Estimates, from a fitted model

Table. ML-estimated Debye temperature θ_D [kelvins].
SmB2Ir2 275
Ag0.02Na0.98F 475
Ge3Co2 381
PrCoAs2 318
LuGeAu0.2Rh0.8 282
Ni0.9W0.1 425
SrCu3Ru4O12 495
AgNaSe 215
ErIrBi 197
LuPt 207
Ba2Mg4Zn3Sn3As10 267
Sr2Zn2V(SeO)2 249
GdAuSb 215
K3Ca3AlAs4 242
Mn2.15Ir4.5Ni0.5B2 (P4/mbm) 321
Eu3Ge3H8C5 288
Ba2Li3Al7Si7 420
Pd3Cs2S2 139
YAg6In6 219
Lu0.57Sc0.43MnSi 378
Tb0.85Tm0.15Sb 237
Ti3Al0.6Ga0.4 467
La(FeO2)3 452
SmRu4Si6 474
TmRhGa2 268
KPt 156
Li2MnZn2As2O2 307
TiCdNi2As2 300
KLi2H4Te2NO8 (C2) 289
FeSnGe 342
ZnAl2 386
Y2VB2Ir5 329